Approximate values from a learned model for real and hypothetical materials:

At the ML-r2SCAN with HSE06 band edges level, Ta3Sn on AlN (10-10) (remark: this method failed a lab check) shows an electron barrier of 2.6 eV. According to ML-r2SCAN with HSE06 band edges, TaB on AlSb (001) (remark: this method failed a lab check) has an electron barrier of 1.0 eV. According to ML-r2SCAN with HSE06 band edges, Rh on AlN(000-1) (remark: this method failed a lab check) has an electron barrier of 3.2 eV. According to ML-r2SCAN with HSE06 band edges, W2B on CdZnTe2 (110) (remark: this method failed a lab check) has an electron barrier of 0.3 eV. According to ML-r2SCAN with HSE06 band edges, Zr2Ga on Ge (111) (remark: this method failed a lab check) has an electron barrier of 0.5 eV. According to ML-r2SCAN with HSE06 band edges, GdSi2 on AlAs (110) (remark: this method failed a lab check; 4f levels left out) has an electron barrier of 1.0 eV. According to ML-r2SCAN with HSE06 band edges, VRh3 on α-Ga2O3(0001) (remark: this method failed a lab check) has an electron barrier of 0.9 eV. At the ML-r2SCAN with HSE06 band edges level, VN on ZnO(0001) (remark: this method failed a lab check) shows an electron barrier of -0.3 eV. At the ML-r2SCAN with HSE06 band edges level, PtSn on F-terminated diamond (111) (remark: this method failed a lab check) shows an electron barrier of 0.9 eV. At the ML-r2SCAN with HSE06 band edges level, TiB on CdS(000-1) (remark: this method failed a lab check) shows an electron barrier of 0.3 eV. According to ML-r2SCAN with HSE06 band edges, Ti3Rh5 on InP (110) (remark: this method failed a lab check) has an electron barrier of 0.3 eV. At the ML-r2SCAN with HSE06 band edges level, ZrGa2 on 3C-SiC (110) (remark: this method failed a lab check) shows an electron barrier of 0.6 eV.